Machine-learning estimates, not calculations

With ML-estimated r2SCAN+rVV10, we obtain for Pbcn bismuth vanadate (010)/P-3m1 lanthanum oxide (01-11) a work per unit area to separate the interface into two free surfaces of 1.1 J m-2.
Calculations on Fd-3m LaRh2(111) on Fd-3m LaRu2(111) with ML-estimated r2SCAN+rVV10 yield a work per unit area to separate the interface into two free surfaces of 3.3 J m-2.
Calculations on Pm-3m NbIr3(111)/P63/mmc potassium arsenide (0001) with ML-estimated r2SCAN+rVV10 (remark: this method failed a lab check: work of separation) yield a work per unit area to separate the interface into two free surfaces of 1.3 J m-2.
With ML-estimated r2SCAN+rVV10, we obtain for Pm-3m ThRh3(110)/Pnma antimony selenide (100) (remark: this method failed a lab check: work of separation) a work per unit area to separate the interface into two free surfaces of 2.5 J m-2.
With ML-estimated r2SCAN+rVV10, we obtain for Fm-3m palladium(100)/Pna21 bismuth indate (100) (remark: this method failed a lab check: work of separation) a work per unit area to separate the interface into two free surfaces of 1.6 J m-2.
With ML-estimated r2SCAN+rVV10, we obtain for Pnma Ir2Si(001)/Fm-3m dirhodium phosphide (111) a work per unit area to separate the interface into two free surfaces of 3 J m-2.
With ML-estimated r2SCAN+rVV10, we obtain for I4/mcm dihafnium silicide (001)/P41212 Ti5Si4(001) a work per unit area to separate the interface into two free surfaces of 4.2 J m-2.
Calculations on P63mc AlN(10-10) on C2/c CaGa4O7(100) with ML-estimated r2SCAN+rVV10 yield a work per unit area to separate the interface into two free surfaces of 3 J m-2.
With ML-estimated r2SCAN+rVV10, we obtain for R32 trinickel diselenide (10-11)/C2/m Gd3BiO3(100) (remark: this method failed a lab check: work of separation) a work per unit area to separate the interface into two free surfaces of 1 J m-2.
With ML-estimated r2SCAN+rVV10, we obtain for Fm-3m palladium(110)/F-43m silicon carbide (110) (remark: this method failed a lab check: work of separation) a work per unit area to separate the interface into two free surfaces of 3.5 J m-2.
Calculations on P-6m2 molybdenum monocarbide (10-10)/Pm-3m LaMg(111) with ML-estimated r2SCAN+rVV10 yield a work per unit area to separate the interface into two free surfaces of 3.2 J m-2.
With ML-estimated r2SCAN+rVV10, we obtain for P63/mmc magnesium(10-11)/R3c zinc metastannate (11-20) (remark: this method failed a lab check: work of separation) a work per unit area to separate the interface into two free surfaces of 2.7 J m-2.
With ML-estimated r2SCAN+rVV10, we obtain for Fm-3m hafnium carbide (100)/P63/mmc AuSn(10-10) a work per unit area to separate the interface into two free surfaces of 1.1 J m-2.
With ML-estimated r2SCAN+rVV10, we obtain for P63/mmc strontium(10-10)/Pm-3m LuPd(100) a work per unit area to separate the interface into two free surfaces of 2.1 J m-2.
Calculations on F-43m zinc telluride (111)B/Fm-3m germanium telluride (111) with ML-estimated r2SCAN+rVV10 yield a work per unit area to separate the interface into two free surfaces of 0.6 J m-2.
Calculations on P21/c strontium pyroborate (100)/R-3m boron subphosphide (01-12) with ML-estimated r2SCAN+rVV10 yield a work per unit area to separate the interface into two free surfaces of 1.7 J m-2.
With ML-estimated r2SCAN+rVV10, we obtain for Fd-3m TiW(111) [bcc (111)] on Pa-3 PtP2(100) (remark: this method failed a lab check: work of separation) a work per unit area to separate the interface into two free surfaces of 4 J m-2.
With ML-estimated r2SCAN+rVV10, we obtain for Im-3m vanadium(100)/Im-3m sodium(111) a work per unit area to separate the interface into two free surfaces of 1 J m-2.
Calculations on R-3m KYS2(10-14)/R-3m copper aluminum oxide (01-12) with ML-estimated r2SCAN+rVV10 yield a work per unit area to separate the interface into two free surfaces of 0.6 J m-2.
With ML-estimated r2SCAN+rVV10, we obtain for I-42d magnesium silicon arsenide (110)/I-42d silver gallium sulfide (110) a work per unit area to separate the interface into two free surfaces of 1.4 J m-2.
Calculations on Fm-3m aluminum(100)/I4/mmm Ba2HfS4(001) with ML-estimated r2SCAN+rVV10 (remark: this method failed a lab check: work of separation) yield a work per unit area to separate the interface into two free surfaces of 0.7 J m-2.
Calculations on Pa-3 copper disulfide (100)/Fm-3m rhodium(100) with ML-estimated r2SCAN+rVV10 yield a work per unit area to separate the interface into two free surfaces of 2.8 J m-2.
With ML-estimated r2SCAN+rVV10, we obtain for P212121 arsenic pentoxide (100)/Pnnm calcium chloride (110) a work per unit area to separate the interface into two free surfaces of 0.9 J m-2.
Calculations on P21/m Ta2Se3(10-1)/Pnma dicalcium silicate (100) with ML-estimated r2SCAN+rVV10 (remark: this method failed a lab check: work of separation) yield a work per unit area to separate the interface into two free surfaces of 0.5 J m-2.
Calculations on R-3m antimony(0001)/P42/mnm iridium oxide (110) with ML-estimated r2SCAN+rVV10 yield a work per unit area to separate the interface into two free surfaces of 1.2 J m-2.
With ML-estimated r2SCAN+rVV10, we obtain for a scandium(0001) coating on TiO2-terminated strontium titanate (001) (cubic perovskite type) (remark: this method failed a lab check: a work of adhesion's change between two substrates) a reversible work per unit area to separate the interface into two free surfaces of 2.9 J m-2.
With ML-estimated r2SCAN+rVV10, we obtain for I4/mcm Ir3Si(110)/P-62m Pd2Ge(10-10) a work per unit area to separate the interface into two free surfaces of 3.9 J m-2.
With ML-estimated r2SCAN+rVV10, we obtain for R-3m Bi2Te2S(0001)/Fm-3m lead selenide (100) a work per unit area to separate the interface into two free surfaces of 0.3 J m-2.
Calculations on Pm-3m NdHg(111)/Pm-3m MgAg(100) with ML-estimated r2SCAN+rVV10 yield a work per unit area to separate the interface into two free surfaces of 1.7 J m-2.
With ML-estimated r2SCAN+rVV10, we obtain for P-31c Ti3O(0001)/P63mc beryllium oxide (0001)A (remark: this method failed a lab check: work of separation) a work per unit area to separate the interface into two free surfaces of 3.6 J m-2.
Calculations on P4/nmm bismuth oxychloride (001)/Fm-3m silver bromide (100) with ML-estimated r2SCAN+rVV10 yield a work per unit area to separate the interface into two free surfaces of 0.5 J m-2.
With ML-estimated r2SCAN+rVV10, we obtain for Pm-3m LuPd(110)/I4/mmm diplatinum silicide (101) a work per unit area to separate the interface into two free surfaces of 3.2 J m-2.